Within ML-r2SCAN+rVV10, the (01-15) facet of rhombohedral KSc2PaS4 (potassium scandium protactinium sulfide) (R-3m) is found to have a surface energy of 0.80 J m⁻².

Within ML-r2SCAN+rVV10, the (211) facet of tetragonal AuSiTe2 (I-42d) is found to have a surface energy of 0.29 J m⁻².

Within ML-r2SCAN, the (01-12) facet of rhombohedral Y2Zn17 intermetallic (R-3m) is found to have a surface energy of 1.30 J m⁻².

Within ML-r2SCAN+rVV10, the (001) facet of monoclinic Sr3Pd3Si (strontium palladium silicide) (C2/m) is found to have a surface energy of 0.70 J m⁻².